NbRh3 (111) grown on Ti6Ge5 (010), coincidence cell 2
functional: ML-r²SCAN+rVV10
remark: this method failed a lab check
interface separation energy: 4.35 J/m^2

monoclinic CaScP12ON21 (P2_1/m)
functional: ML-r²SCAN+rVV10
shear modulus G: 102 GPa

Cu3Sn4 (R-3m), (01-15) surface
functional: ML-r2SCAN
WF: 4.34 eV

tetragonal LaNi2Zn2 (P4/mbm)
functional: ML-r2SCAN
shear modulus G: 30.9 GPa

Pt3V on amorphous Al2O3
functional: ML-r2SCAN
remark: a learned potential made the glass; this method failed a lab check
effective work function: 5.00 eV

Mg0.375Hg0.625Te/Cd0.375Mg0.625S0.375Te0.625, (001) orientation, at the in-plane lattice constant of CdTe
functional: ML-HSE06 with spin–orbit coupling
remark: this method failed a lab check
valence-band edge of the first layer above that of the second layer: 0.48 eV

Re3Mg/amorphous HfO2 interface
functional: ML-r2SCAN
remark: a learned potential made the glass
unrelaxed W_sep: 2.54 J/m^2

triclinic YCu9Si2 (P1)
functional: ML-r2SCAN
bulk modulus: 140 GPa

cubic Co4SiTe4Se4 (F-43m)
functional: ML-HSE06
estimated bandgap energy: 0.26 eV

Cu3TaTe4 (110) grown on Ti3AlC (110)
functional: ML-r²SCAN+rVV10
remark: this method failed a lab check
interface separation energy: 2.61 J/m^2

monoclinic Ca7B2 (201) (C2/m)
functional: ML-r2SCAN
WF: 2.85 eV

monoclinic Ca3Mn9Co9Ni2H7 (C2)
functional: ML-r2SCAN
estimated bandgap energy: 0.00 eV